Formula  Space group  Case  Theory  Remark  Result
Ca2BeSi4H18  R3m  -  ML-DFT (r2SCAN)  -  conduction-band effective mass along c 1.05 mₑ
Hf3Ag5  Cmcm  -  ML-DFT (r2SCAN)  -  lowest plasmon energy 11.3 eV
SrTmAgS3  Cmcm  -  ML-r2SCAN+rVV10 shifted to the HSE06 gap  -  direct absorption onset at α = 10 μm⁻¹ 3.88 eV
YMo2  P63/mmc  -  ML-DFT (r2SCAN)  -  free-carrier plasma energy without interband screening 4.37 eV
N4H8F2O6Pb2S2  C2/c  -  ML-r2SCAN + SOC  -  k-linear conduction-band spin-splitting coefficient 0.0000 eV Å
Ba3In3Sn9SbIr  Immm  -  ML-DFT (r2SCAN)  -  interband ε_2 at 3 eV 14.7
CaNi2P2  I4/mmm  -  ML-DFT (r2SCAN)  -  lattice vibrational free energy at 200 K 27.0 meV per atom
YMgGe3  Pnma  -  ML-DFT (r2SCAN)  -  resistivity–mean free path product (ρλ) 23.2 ×10⁻¹⁶ Ω m²
Zr4PInN2  P-6m2  -  ML-DFT (r2SCAN)  -  reflectance at 650 nm 53.3 %
Rb2Li2Cd2Sb3As  R-3m  -  ML-r2SCAN+rVV10  -  m_n* parallel to the (001) plane 0.110 mₑ
LuCoSi  Pnma  -  ML-DFT (r2SCAN)  -  ν 0.222
Au(110) [Fm-3m]/Ga(110) [Im-3m], lattice match 3  -  -  ML-r2SCAN+rVV10  -  minimum atom–atom distance between film and substrate 2.56 angstrom
NaLiScInAs8  C2/m  -  ML-r2SCAN+rVV10  -  cohesive energy E_c 3.31 eV/atom
Ta4TiMn5  P4/mmm  -  ML-DFT (r2SCAN)  -  free-carrier plasma energy without interband screening 4.50 eV
YBi3S6  P21/m  -  ML-r2SCAN+rVV10 and r2SCAN  -  electron polaron effective mass 0.81 mₑ
Zr2W2C3  C2/m  neutral missing carbon atom (VC), C-rich chemical potentials  ML-DFT (r2SCAN)  -  change in total magnetic moment 0.00 μB
Pt3Fe2O4  P63/mmc  -  ML-DFT (r2SCAN)  -  free-carrier plasma energy without interband screening 3.46 eV
Er12Mn6Bi  P-3  -  ML-DFT (r2SCAN)  4f moments left out  FM stabilisation energy against the most favourable competing order -30 meV per magnetic atom
Ca2LaB3  Pmm2  -  ML-DFT (r2SCAN)  -  average imaginary part of the interband relative permittivity (800–2500 nm) 21.3
Sc2Ti3Zn3  I41/acd  -  ML-DFT (r2SCAN)  -  DOS(E_F) 0.599 per eV per atom
C16H8F8I4Te2  P-1  -  ML-r2SCAN+rVV10  -  predicted direct gap E_g,dir with spin-orbit coupling included 2.12 eV
CoRuGaP  C2/m  -  ML-DFT (r2SCAN)  -  V/N 12.6 Å^3/atom
Sn(100) in contact with Y2SiO5(−111) (X2 oxyorthosilicate structure)  -  -  ML-r2SCAN+rVV10  -  interfacial distance 2.30 angstrom
HfPt6B2  P6/mmm  -  ML-DFT (r2SCAN)  -  interband ε_2 at 1.5 eV 19.9